All results below come from a machine-learned surrogate that estimates what the named method would give; none is a calculation or measurement. Some random noise has been added.

For the work of adhesion (energy per area to part the interface into relaxed surfaces, leaving the impurity where the energy is lower) for the Sn(100)/tungsten carbide-type TaN(10-10) junction incorporating 1.25 ML of Cl (remark: not checked against measurements), the surrogate r2SCAN value is 0.49 J/m2.
Within surrogate r2SCAN, the relaxed interfacial work of separation for Pb(001) deposited over Cl at a coverage of 0.92 ML on LaB6(111) (calcium hexaboride structure) (remark: not checked against measurements) comes to 0.33 J/m².
System: one Na atom in an interstitial position with O on the As sublattice as its nearest neighbour in GaAs (F-43m); functional: surrogate HSE06; neutral-pair binding energy (positive when the pair is more stable than its separate neutral parts): about 0.89 eV.
Going by surrogate r2SCAN, the segregation energy (dopant energy at the best interface site minus that inside the semiconductor) for an interface between Ta5Si3 and SiGe(001) containing substitutional Al (remark: an idealized interface) should be -1.0 eV.
The surrogate r2SCAN result for the segregation energy (dopant energy at the best interface site minus that inside the semiconductor) of substitutional S on the Si site at the buried interface of Au (fcc)-covered SiGe(001) (remark: an idealized interface) is about -1.9 eV.
Estimated binding energy (drop in energy from two distant neutral defects to one neutral pair) for SiGe, ordered as zinc blende (the real alloy is random) containing the Pd_Si substitutional defect and interstitial Cu as nearest neighbours (surrogate HSE06): 2.0 eV.
Next is one W atom in an interstitial position trapped by the BiV cluster in Ge (remark: all defects neutral), where surrogate HSE06 puts the incremental interstitial binding energy at 2.7 eV.
Next is Co occupying one Ge site next to an extra Co atom between lattice sites in germanium, where surrogate HSE06 puts the defect binding energy (pair and separate parts all uncharged, positive means bound) at about 1.88 eV.
Result for a complex of Zn occupying one Zr site and a vacancy left by a missing Hf atom at nearest-neighbour separation in Hf0.5Zr0.5O2 in hafnia's polar orthorhombic form, with Hf and Zr in alternate (001) planes, surrogate HSE06 level, pair stabilization energy (energy saved by combining two neutral defects into a neutral complex): about 0.07 eV.
The surrogate HSE06 value of the pairing energy (isolated neutral defects minus neutral pair, positive if bound) for the Ga vacancy and the Se-on-N substitution in adjacent positions in the wurtzite GaN lattice is 4.87 eV.
The table lists the surrogate r2SCAN separation energy per unit area (after relaxation, impurity kept on the side that minimizes the energy) for an interface holding C at a coverage of 0.75 ML between Fe(110) and Pd-ended delafossite-type PdCoO2(0001) (remark: not checked against measurements) as about 3.7 J/m2.
Method: surrogate HSE06; property: sequential binding energy (energy with which the preformed neutral cluster holds one further neutral interstitial); structure: a vacancy with one Sb on neighbouring lattice sites in silicon with an interstitial Nb atom attached; value: 2.7 eV.
We consider the nearest-neighbour pair of the Ga_Ge substitutional defect and the Co-on-Si substitution in SiGe, ordered as zinc blende (the real alloy is random), for which the surrogate HSE06 binding energy (neutral pair relative to its separate neutral parts, positive if bound) is 0.23 eV.
Using surrogate r2SCAN, we find that the segregation energy (minimum dopant energy over interface sites minus its energy within the semiconductor) for a single vanadium interstitial where CoSi2 meets Si(111) (remark: an idealized interface) is -2.74 eV.
Note that the surrogate r2SCAN+rVV10 relaxed separation work (lower of the values for leaving the impurity on the film or on the substrate) for an overlayer of Cr(110) on rock salt-type VC(001) with 13.0 N atoms per square nanometre at the buried interface (remark: this method has passed no lab check, and failed one on pairs that react) is about 0.69 J/m2.
For the first-neighbour pair formed by one Sc atom in an interstitial position and the Co-on-Si substitution in SiGe, ordered as zinc blende (the real alloy is random), surrogate HSE06 gives the pair binding strength (energy by which the neutral pair lies below its separate neutral constituents) as 2.6 eV.
Going by surrogate HSE06, the association energy (energy released on pairing, with all species neutral) for interstitial Ta and an interstitial Cu atom in adjacent positions in the Si lattice should be about 0.8 eV.
Density functional theory with surrogate r2SCAN+rVV10 puts the relaxed separation work (lower of the values for leaving the impurity on the film or on the substrate) for Tl(0001) bonded to rhombohedral MoB2-type MoB2(01-12) with an amount of F equivalent to 1.50 ML in between (remark: this method has passed no lab check, and failed one on pairs that react) at 1.09 J/m².
